Estimated by a model fitted to DFT

## P63/m Nb3S4(10-10) on I4/mmm Bi2O2Se(103)
estimated r2SCAN+rVV10 results
remark: this method failed a lab check: work of separation
work of separation: 1.36 J/m²

## P3<sub>1</sub>21 GeO<sub>2</sub> (10-11)/Pca2<sub>1</sub> HfO<sub>2</sub> (110) interface
estimated r2SCAN+rVV10 results
work of separation: 2.03 J/m²

## P-3m1 Co<sub>2</sub>AlSi<sub>2</sub> (0001)/R-3m SmSI (0001) interface
estimated r2SCAN+rVV10 results
remark: this method failed a lab check: work of separation
work of separation: 0.18 J/m²

## CuPd (110) on an orthorhombic perovskite-structured YAlO<sub>3</sub> (010) substrate
estimated r2SCAN+rVV10 results
remark: this method failed a lab check: a work of adhesion's change between two substrates
work of separation: 1.9 J/m²